ML-r2SCAN predicts that Lu3Co2Si3 (Cmcm) has an energy of the lowest non-ferromagnetic order relative to the ferromagnetic state of -8 meV per magnetic atom.
ML-HSE06 gives Na2Gd2ScSi4N9 (No. 6) an energy of the lowest non-ferromagnetic order relative to the ferromagnetic state of -1 meV per magnetic atom.
ML-r2SCAN gives TcCr2C (P63/mmc) an energy of the lowest non-ferromagnetic order relative to the ferromagnetic state of -7 meV per magnetic atom.
ML-r2SCAN gives LaCu2Al9 (No. 141) an energy of the lowest non-ferromagnetic order relative to the ferromagnetic state of 1 meV per magnetic atom.
ML-r2SCAN gives TmCo3B (No. 221) (remark: 4f moments left out) an energy of the lowest non-ferromagnetic order relative to the ferromagnetic state of -8 meV per magnetic atom.
ML-r2SCAN gives TiCoAl2Si2 (No. 148) an energy of the lowest non-ferromagnetic order relative to the ferromagnetic state of 0 meV per magnetic atom.
ML-r2SCAN+U predicts that Li2Mn3SiS6 (No. 157) has an energy of the lowest non-ferromagnetic order relative to the ferromagnetic state of -100 meV per magnetic atom.
ML-r2SCAN predicts that Co5Al3Ge2 (Cmcm) has an energy of the lowest non-ferromagnetic order relative to the ferromagnetic state of -4 meV per magnetic atom.
ML-r2SCAN gives VWSe4 (No. 187) an energy of the lowest non-ferromagnetic order relative to the ferromagnetic state of -11 meV per magnetic atom.
ML-r2SCAN gives RbBaSb2MnAl3O10 (No. 25) an energy of the lowest non-ferromagnetic order relative to the ferromagnetic state of -14 meV per magnetic atom.
ML-r2SCAN gives CaCo3Ni2 (No. 191) an energy of the lowest non-ferromagnetic order relative to the ferromagnetic state of 54 meV per magnetic atom.
ML-r2SCAN gives Ni8Mg3 (No. 12) an energy of the lowest non-ferromagnetic order relative to the ferromagnetic state of 7 meV per magnetic atom.